compound  symmetry  functional  remark  predicted E$_g$ [eV]
NaKCrO$_4$  P$\bar{4}$, No. 81  ML-DFT-HSE06  -  4.47
BiC$_3$NH$_4$Br$_2$  P$\bar{1}$, No. 2  ML-DFT-HSE06  -  3.55
Na2BiTaO6  P21/c  ML-DFT-HSE06  -  2.85
Ag2OF  Pbam  ML-DFT-HSE06  -  0.23
Cs$_2$SrP$_2$O$_7$  C2/c, No. 15  ML-DFT-HSE06  -  6.65
CaNiSi4O10  P4/ncc  ML-DFT-HSE06  -  5.13
Ta$_2$Be$_4$ZnPt$_2$  P$\bar{6}$c2, No. 188  ML-DFT-HSE06  -  0.00
Mg$_2$Cu$_5$TeS$_2$O$_{16}$  C2, No. 5  ML-GW (G0W0 from r2SCAN)  -  2.42
Lu$_3$AsV$_7$SiO$_{24}$  P1, No. 1  ML-DFT-HSE06  -  2.18
YAgPdCl$_3$F$_4$  P$\bar{1}$, No. 2  ML-DFT-HSE06  -  1.45
Rb6LiAu2Br5Cl3  P212121  ML-DFT-HSE06  -  1.32
CoBeSi  Fdd2, No. 43  ML-DFT-HSE06  -  0.00
Tl$_4$Co$_8$Pd$_3$PtO$_{24}$  P4/nmm, No. 129  ML-DFT-HSE06  -  0.65
Li$_2$TaO$_3$  Fddd, No. 70  ML-DFT-HSE06  -  1.46
La$_2$SiO$_4$(SO$_4$)  I$\bar{4}$, No. 82  ML-DFT-HSE06  -  6.58
calcium zinc phosphate (CaZn$_2$(PO$_4$)$_2$)  P$\bar{1}$, No. 2  ML-DFT-HSE06  -  5.94
Ac$_5$Zn$_6$InTeSe$_{10}$S$_4$  C2, No. 5  ML-DFT-HSE06  -  2.31
Ho$_4$Sb$_2$Se$_6$S$_3$  R$\bar{3}$c, No. 167  ML-DFT-HSE06  4f levels left out  1.64
Mg$_{15}$BTe$_8$Se$_8$  R3m, No. 160  ML-HSEsol  -  1.41
Y$_{10}$Mo$_3$WS$_{24}$  C2/c, No. 15  ML-DFT-HSE06  -  0.99
LiZr$_2$PtIrCuSn$_2$  P3m1, No. 156  ML-DFT-HSE06  -  0.04
sodium lanthanum oxide (NaLaO$_2$)  R$\bar{3}$m, No. 166  ML-DFT-HSE06  -  5.27
Cs$_2$TlAsBr$_6$  Fm$\bar{3}$m, No. 225  ML-DFT-HSE06  -  1.21
Na$_3$Ho$_2$ScSe$_6$  C2/m, No. 12  ML-DFT-HSE06  4f levels left out  2.55